Compound; Method; Remark; Result
Ge0.15625Si0.84375/Ge0.5Si0.5 interface, (001) orientation, at the in-plane lattice constant of Si0.75Ge0.25; ML-HSE06+SOC; this method failed a lab check; Ev(Si0.84375Ge0.15625) - Ev(Si0.5Ge0.5) -0.31 eV
GaSb0.625As0.375/InP0.75As0.25 interface, (001) orientation, at the in-plane lattice constant of In0.625Al0.375As; ML-HSE06+SOC; this method failed a lab check; Ev(GaAs0.375Sb0.625) - Ev(InAs0.25P0.75) 0.75 eV
Zn0.5625Cd0.4375Se/MgS0.5Se0.0625Te0.4375 on InAs(110); ML-HSE06+SOC; this method failed a lab check; Ev(Zn0.5625Cd0.4375Se) - Ev(MgS0.5Se0.0625Te0.4375) 0.17 eV
In0.75Ga0.25As/GaAs0.5625Sb0.4375 on GaSb(110); ML-HSE06+SOC; this method failed a lab check; Ev(In0.75Ga0.25As) - Ev(GaAs0.5625Sb0.4375) -0.35 eV
InAs0.5P0.5/Al0.25Ga0.75As on InP(001); ML-HSE06+SOC; this method failed a lab check; Ev(InAs0.5P0.5) - Ev(Al0.25Ga0.75As) -0.16 eV
In0.125Ga0.875P0.75Sb0.25/AlP0.25As0.75 interface, (001) orientation, at the in-plane lattice constant of InAs; ML-HSE06+SOC; this method failed a lab check; Ev(In0.125Ga0.875P0.75Sb0.25) - Ev(AlAs0.75P0.25) 0.56 eV
Rh/Ge0.25Si0.75 interface, (001) orientation, at the in-plane lattice constant of GaAs; ML-HSE06+SOC; this method failed a lab check; Ev(Rh) - Ev(Si0.75Ge0.25) -0.36 eV
MgS/AlAs0.4375P0.375Sb0.1875 interface, (001) orientation, at the in-plane lattice constant of GaAs; ML-HSE06+SOC; this method failed a lab check; Ev(MgS) - Ev(AlAs0.4375P0.375Sb0.1875) -2.37 eV